The following values are all machine-learning estimates of the named functional's results, rather than calculations or measurements. Some random noise has been added.

The value we adopt for the ML-predicted r²SCAN interfacial segregation energy (energy at the preferred interface site, taking the semiconductor interior as zero) of the HfGe2/Ge(100) heterointerface hosting indium at a site normally held by Ge (remark: an idealized interface) is about -0.9 eV.
ML-predicted r²SCAN best-site segregation energy for an extra hafnium atom between lattice sites at the interface between ScNi2Ga (relaxed from COD 1523490) and Si(111) (remark: an idealized interface): -2.5 eV.
Result for the Li-N pair (Li_i–N_O) in θ-Al2O3, ML-predicted HSE06 level, binding energy (energy released on pairing) for neutral pair from neutral constituents: 4.0 eV.
For the pair binding energy for neutral defects (> 0 is attractive) for the Fe_i–Li_i center in alpha-Al2O3, the ML-predicted HSE06 value is -0.1 eV.
The ML-predicted HSE06 E_bind for neutral pair from neutral constituents (> 0 is attractive) for the beryllium-magnesium pair (Be_Si–Mg_Ge) in zincblende Si0.5Ge0.5 (an ordered alloy) is about 1.51 eV.
Density functional theory with ML-predicted r²SCAN puts the interfacial segregation energy (energy at the preferred interface site, taking the semiconductor interior as zero) for the a-CaO/Si(100) heterointerface hosting indium on a host lattice site (remark: an idealized interface; a learned potential made the glass) at -0.2 eV.
We report the ML-predicted HSE06 pairing energy (isolated neutral defects minus neutral pair, positive if bound) for the 1NN complex of a single titanium adatom with a single hydrogen adatom in ML WSe2 as about 1.8 eV.
As for P on O's site next to interstitial Na in rhombohedral LaAlO3 (R-3c), the pairing energy (positive if bound) for neutral pair from neutral constituents with ML-predicted HSE06 comes out at about 3.3 eV.
Property: segregation energy per dopant atom; system: interstitial zirconium at the interface between PdSn3 and Si(100) (remark: an idealized interface); ML-predicted r²SCAN value: -2.3 eV.
